# Estimates from a network trained on simulations for possibly hypothetical materials

We ran ML-r2SCAN+rVV10 with HSE06 band edges on copper(001) bonded to beryllium oxide (10−10) and found that its electron barrier is 5.2 eV.
We ran ML-r2SCAN with HSE06 band edges on a substitutional nickel impurity at the copper site (Ni_Cu) in CuScSe2 in Pnma, #62 (remark: further charges may be stable) and found that its transition level above valence band (0/-1) is 1.2 eV.
When Y4Ga5N10 in C2/m is calculated with ML-r2SCAN, the energy of formation is -1.0 eV/atom.
When Cu2GeMgSe2Te2 in C2, #5 is calculated with ML-HSE06 with spin–orbit coupling, the hole mass is 0.5 m_e.
We ran ML-r2SCAN with HSE06's shift on amorphous Si0.52B0.27Ca0.21O0.341N0.876 (remark: a learned potential made the glass; this method failed a lab check) and found that its predicted Tauc gap is 4.6 eV.
We ran ML-r2SCAN on the (103) surface plane of Fe5In2Si in I4/mmm, #139 and found that its adsorption energy of H by r2SCAN is -0.7 eV.
When Mo3Mg on a zirconia substrate is calculated with ML-r2SCAN (remark: a learned potential made the glass), the unrelaxed work of separation is 2.4 J/m².
When Cu(001) on MgO(001) (rock salt structure) is calculated with ML-r2SCAN+rVV10 with HSE06 band edges, the electron barrier is 3.5 eV.
When a vacancy on the bromine sublattice (V_Br) in Br2Hg in Fm-3m, #225 is calculated with an ML model of the study of a defect (r2SCAN, against HSE06's band edges) (remark: further charges may be stable), the defect's formation energy in mid-gap, under the growth that favours it is 0.2 eV.
We ran ML-r2SCAN+rVV10 on Al2La6Se14Si in P3, #143 and found that its mean electron mass is 1.1 m_e.
When a NbCrN contact to boron phosphide (001) is calculated with ML-r2SCAN, the interface energy is 0.6 J/m².
When BeNa2Se4Si in C2/c, #15 is calculated with ML-r2SCAN, the shear modulus is 14 GPa.
When Ba5Ca5Ag8 in Fm-3m is calculated with ML-r2SCAN, the plasma frequency is 2.7 eV.
We ran ML-r2SCAN on Gd3Lu13O24 in C2, #5 and found that its bulk modulus is 159 GPa.
We ran ML-r2SCAN+rVV10 on silver(001) bonded to lithium tantalate (11−20) (remark: this method failed a lab check) and found that its work of separation is 0.7 J/m².
We ran ML-RPBE on the (100) surface plane of GeHo2O5 in P21/c, #14 and found that its adsorption energy of O by RPBE is 3.1 eV.
When thortveitite-type As2Mn2O7 is calculated with ML-HSE06, the electronic permittivity is 3.3.
We ran an ML model of a dielectric-dependent hybrid with spin–orbit coupling on the junction between β-AlGaO3 and β-Ga2O3 on a (−201) β-Ga2O3 substrate (remark: this method failed a lab check) and found that its hole barrier from the first layer into the second is -0.2 eV.
When C28H18N4O4S4 in P-1, #2 is calculated with ML-r2SCAN+rVV10, the bulk modulus is 14 GPa.
When GdLu3Si2O10 in P63/mmc is calculated with ML-r2SCAN, the bulk modulus is 155 GPa.
When Sc0.7Ga0.3O0.91N0.39 on InGaAs2 is calculated with ML-r2SCAN with hybrid band edges (remark: a learned potential made the glass; this method failed a lab check), the electron barrier is 2.1 eV.
We ran ML-r2SCAN on a Nb2AlC contact to cadmium telluride (001) and found that its interface energy is 0.5 J/m².
We ran ML-r2SCAN on BaKNbO6Sn in P63mc, #186 and found that its electronic permittivity by r2SCAN is 4.1.
When the (11-20) surface plane of AuIrSr in P-6m2, #187 is calculated with ML-r2SCAN, the surface energy is 1.1 J/m2.